Estimated by a model fitted to DFT

Calculations on P-62m Pt2Ge(10-10) on Pm-3m YAg(110) with ML-r2SCAN+rVV10 yield a separation work of 3.5 J/m^2.
With ML-r2SCAN+rVV10, we obtain for Te(10$\bar{1}$0) on top of Ba$_{2}$BiSbO$_{6}$(11$\bar{2}$0) a separation work of 0.3 J/m^2.
With ML-r2SCAN+rVV10, we obtain for CoSi$_{2}$(111) on top of Rb$_{2}$TeCl$_{6}$(111) (remark: this method failed a lab check: work of separation) a separation work of 0.4 J/m^2.
Calculations on Cmcm ZrSi2(010) on P-6m2 WN(10-12) with ML-r2SCAN+rVV10 yield a separation work of 4.6 J/m^2.
Calculations on Amm2 BaTiO3(100) on Pnma SrSnO3(010) with ML-r2SCAN+rVV10 yield a separation work of 3 J/m^2.
Calculations on K(110) on top of baddeleyite-structured HfO$_{2}$(001) with ML-r2SCAN+rVV10 (remark: this method failed a lab check: a work of adhesion's change between two substrates) yield an ideal work of separation (W$_{sep}$) of 0.8 J/m^2.
Calculations on I4/mmm In(110) on P4/nmm ZrS(001) with ML-r2SCAN+rVV10 yield a separation work of 0.6 J/m^2.
With ML-r2SCAN+rVV10, we obtain for PrMg(110) on top of trigonal Si$_{3}$N$_{4}$(10$\bar{1}$0) (remark: this method failed a lab check: work of separation) a separation work of 3.1 J/m^2.
Calculations on FeNi$_{3}$(111) on top of Au(111) with ML-r2SCAN+rVV10 yield a separation work of 3.2 J/m^2.
Calculations on VB(001) on top of VB$_{2}$(10$\bar{1}$2) with ML-r2SCAN+rVV10 yield a separation work of 4.4 J/m^2.
Calculations on Fm-3m PbTe(100) on I-42d AgGaTe2(110) with ML-r2SCAN+rVV10 yield a separation work of 0.4 J/m^2.
Calculations on ScGe(001) on top of V$_{3}$Sn(100) with ML-r2SCAN+rVV10 yield a separation work of 3.4 J/m^2.
Calculations on Pm-3m PrHg(111) on P4/nmm ThOS(001) with ML-r2SCAN+rVV10 (remark: this method failed a lab check: work of separation) yield a separation work of 1.1 J/m^2.
With ML-r2SCAN+rVV10, we obtain for Ni$_{5}$Ge$_{3}$(100) on top of HfC(100) a separation work of 3.2 J/m^2.
Calculations on Dy(0001) on top of V$_{3}$Sn(111) with ML-r2SCAN+rVV10 yield a separation work of 3.3 J/m^2.
Calculations on Fm-3m ScAs(100) on I41/a BaWO4(112) with ML-r2SCAN+rVV10 (remark: this method failed a lab check: work of separation) yield a separation work of 0.8 J/m^2.
With ML-r2SCAN+rVV10, we obtain for P6/mmm ZrB2(11-20) on Fm-3m Ag(111) a separation work of 2.4 J/m^2.
With ML-r2SCAN+rVV10, we obtain for HfSi$_{2}$(010) on top of ZrSiSe(001) a separation work of 2 J/m^2.
Calculations on P-6m2 ZrTe(11-20) on Pm-3m TmIn3(111) with ML-r2SCAN+rVV10 yield a separation work of 1.5 J/m^2.
Calculations on Ag(111) on top of LaN(100) with ML-r2SCAN+rVV10 (remark: this method failed a lab check: work of separation) yield a separation work of 1 J/m^2.
With ML-r2SCAN+rVV10, we obtain for TiB(001) on top of Ba$_{3}$TiS$_{5}$(001) (remark: this method failed a lab check: work of separation) a separation work of 1.7 J/m^2.
Calculations on LaH$_{2}$(111) on top of PtSn(10$\bar{1}$0) with ML-r2SCAN+rVV10 yield a separation work of 1.5 J/m^2.
With ML-r2SCAN+rVV10, we obtain for Sn(110) on top of TaGe$_{2}$(0001) a separation work of 2 J/m^2.
Calculations on RuAl(100) on top of MgAl$_{2}$Se$_{4}$(0001) with ML-r2SCAN+rVV10 (remark: this method failed a lab check: work of separation) yield a separation work of 1.6 J/m^2.